Learned estimates of DFT results for possibly hypothetical materials:

With ML-r2SCAN, we obtain for In3TiSe4 (space group No. 121) an elastic stiffness C44 of 6 GPa. With ML-r2SCAN+rVV10 with HSE06 band edges, we obtain for the Se_{Cl} defect in Be2Te7Cl6 (space group No. 58) (remark: further charges may be stable) a (1+/0) level's depth below the conduction band minimum of 1.4 eV. Calculations on the V_{Zn} defect in Zn2Si3S4 (space group No. 225) with ML-HSE06 (remark: further charges may be stable) yield a (0/1-) level's depth below the conduction band minimum of 1.6 eV. Calculations on Sr2MgPt7 (space group P-4m2) with ML-r2SCAN yield a visible transmittance T_vis at a film thickness of 10 nm of 25 %. With ML-r2SCAN+U shifted to the HSE06 gap, we obtain for ZnAlRhO4 (space group No. 74) a long-wavelength refractive-index anisotropy of 0.07. Calculations on Y3Pu2U4O21 (space group No. 4) with ML-r2SCAN+U shifted to the HSE06 gap yield a coefficient of direct absorption for 589 nm light of 0 per μm. With ML-r2SCAN and r2SCAN+rVV10, we obtain for Mg3WSe4S5 (space group No. 2) a highest LO frequency of the IR-active modes of 432 1/cm. With ML-r2SCAN, we obtain for Ca7Ag2GeSe3S7 (space group No. 8) a crystallographic density D_x of 3.6 g/cm³. With ML-HSE06 + SOC, we obtain for the InxAl1−xSb (x = 0.1875)–In0.5625Ga0.4375As0.9375Sb0.0625 heterointerface grown on InP(001) an estimated bandgap of In0.5625Ga0.4375As0.9375Sb0.0625 of 0.50 eV. Calculations on dipotassium molybdate (K2MoO4) (space group No. 62) with ML-r2SCAN yield an ionic contribution to the dielectric constant of 4.3. With ML-r2SCAN+rVV10, we obtain for Im-3m Na(110) on Pmn21 Cu2CdSiS4(110) a shortest interatomic distance across the interface of 2.7 Å. Calculations on an Ag3Sb/Si (111) Schottky contact with ML-r2SCAN with HSE06 band edges (remark: this method failed a lab check) yield an E_F − E_v at the interface of 0.4 eV. With ML-r2SCAN, we obtain for Sr2Au6ZnAl (space group No. 63) an abs. cross section per particle volume (small sphere in water, 400–700 nm) of 27 μm²/μm³. With ML-r2SCAN, we obtain for the neutral V_{Ni} defect in CaSi2Ni2Ag4 (space group No. 166) (μ_Ni at the Ni-rich limit) a total moment difference (final − initial) of 0.0 μB. Calculations on Mg3Ta2Cu (space group No. 65) with ML-r2SCAN yield an elastic stiffness C33 of 116 GPa. Calculations on Ce2(SiN2)N2 (space group No. 139) with ML-r2SCAN yield an estimated E_gap with SO coupling of 0.6 eV. With ML-r2SCAN, we obtain for YPd2Si (space group No. 62) a density of states at the Fermi level of 0.35 per eV per atom. With ML-r2SCAN, we obtain for CuSnV2Br8 (space group No. 15) (temperature: 300 K) a median free path ℓ of the phonons that carry heat of 10 nm. With ML-r2SCAN, we obtain for barium pyroarsenate (Ba2As2O7) (space group No. 74) (temperature: 300 K) a κ_lat (grain size 100 nm) of 1.4 W/m-K. Calculations on LaNi5Al7 (space group No. 44) with ML-r2SCAN yield an imaginary part of the interband dielectric function at 3 eV of 16. Calculations on Rb3SnLa3S8 (space group No. 166) with ML-r2SCAN+rVV10 yield a crystallographic density D_x of 3.8 g/cm³. With ML-r2SCAN, we obtain for the (001) surface of MgMoO4 (space group I41/a) (from the bulk band edges) an E_vac − E_CBM of 4.6 eV. Calculations on SrReO3 (space group Pnma) with ML-r2SCAN yield an energy gain of the FM state over the most stable alternative spin configuration of -337 meV per magnetic atom. Calculations on CrTa7O19 (space group No. 188) with ML-r2SCAN yield a highest thickness coupling coefficient k_t² of 0.0 %.